ML-r2SCAN with HSE06 band edges gives TiSe on Si(001), with segregated Ir (remark: this method failed a lab check) an electron barrier height of 0.56 eV. ML-r2SCAN+U gives a neutral O vacancy in InTaO4 (Cmcm) (O-rich) an E$_{form}$ of 4.91 eV. ML-r2SCAN+rVV10 with HSE06 band edges gives monolayer SnS2 on V(110) (remark: this method failed a lab check) an electron barrier height of 1.04 eV. ML-r2SCAN+U and HSE06 predicts that Ca$_{3}$V$_{10}$O$_{25}$ (P1) has an ε$_{∞}$ of 4.56. ML-DFT-HSE06 gives the (110) surface of MgNb2S4 (Pnnm) (from the bulk band edges) an IP of 4.61 eV. ML-DFT-r2SCAN gives the (210) surface of TiZrPt (Pnma) a workfunction of 4.07 eV. ML-r2SCAN+rVV10 with HSE06 band edges predicts that $\mathrm{Be_{Al}}$ in YMgAlSe$_{4}$ (Imma) (remark: further charges may be stable) has an acceptor level (0/-) above E$_{v}$ of 0.28 eV. ML-DFT-HSE06 gives Cs$_{2}$NdTbTe$_{4}$(013) surface (Pmma) (from the bulk band edges) (remark: 4f levels left out) an IP of 4.49 eV. ML-r2SCAN+rVV10 predicts that RbSrYBr$_{6}$ (P$\bar{3}$1c) has a hole effective mass m$_{p}$* of 6.4 m_e. ML-r2SCAN+rVV10 predicts that 1L-ZrNCl on a Nb$_{2}$CS$_{2}$ electrode has an unrelaxed W$_{sep}$ of 0.25 J/m2. ML-DFT-r2SCAN gives CoSi on c-BN(001) an interfacial energy per unit area (γ$_{int}$) of 4.41 J/m2. ML-r2SCAN+rVV10 with HSE06 band edges gives a hexagonal V$_{2}$AlC (0001)/trigonal SrMg$_{2}$Bi$_{2}$ (10$\bar{1}$1) stack, coincidence cell 3 (remark: this method failed a lab check) an electron barrier height of 0.09 eV. ML-r2SCAN+rVV10 gives LuI2Cl (C2/m) an E$_{form}$ of -1.91 eV per atom. ML-r2SCAN+rVV10 gives Sn (100) on top of ZnO (11$\bar{2}$0) (remark: this method failed a lab check) an interface separation energy of 0.84 J/m2. ML-HSE06 + spin-orbit coupling predicts that In0.3125Al0.6875As/In0.5Al0.3125Ga0.1875As on InP(001) (remark: this method failed a lab check) has a valence band offset E$_{v}$(In$_{0.3125}$Al$_{0.6875}$As) − E$_{v}$(In$_{0.5}$Al$_{0.3125}$Ga$_{0.1875}$As) of -0.13 eV. ML-DFT-r2SCAN predicts that neutral $\mathrm{V_{Se}}$ in CsEr$_{2}$Cu$_{3}$Se$_{5}$ (Cmcm) (Se-rich conditions) has an E$_{form}$ of 3.38 eV. ML-DFT-r2SCAN gives Li$_{2}$MgSnTe$_{4}$(001) surface (I$\bar{4}$2m) an IP of 5.00 eV. ML-DFT-r2SCAN gives largely disordered MgV deposited on amorphous Al$_{2}$O$_{3}$, interfacial oxygen 2 nm⁻² (remark: a learned potential made the glass) a rigid work of separation of 2.69 J/m2. ML-DFT-r2SCAN gives BaVF7 (P21/m) a static dielectric constant κ of 11.2. ML-r2SCAN+rVV10 gives Zn in dilute solid solution in antimony (Sb) (R$\bar{3}$m) a ΔH$_{sol}$ (elemental solute reference) of 0.57 eV. ML-HSE06 + spin-orbit coupling predicts that GaAs/In0.25Ga0.75As0.625P0.375 on Ge(110) (remark: this method failed a lab check) has a conduction band offset E$_{c}$(In$_{0.25}$Ga$_{0.75}$As$_{0.625}$P$_{0.375}$) − E$_{c}$(GaAs) of -0.02 eV. ML-DFT-r2SCAN predicts that V$_{2}$Si$_{3}$(111) surface (Fmmm) has a γ$_{surf}$ of 1.91 J/m2. ML-r2SCAN+rVV10 with HSE06 band edges gives the monoclinic As$_{2}$Te$_{3}$ (001)/orthorhombic YF$_{3}$ (111) interface a valence band offset E$_{v}$(As$_{2}$Te$_{3}$) − E$_{v}$(YF$_{3}$) of 5.34 eV. ML-r2SCAN+U gives NiMgCoO3 (P3m1) an estimated band-gap energy of 2.86 eV.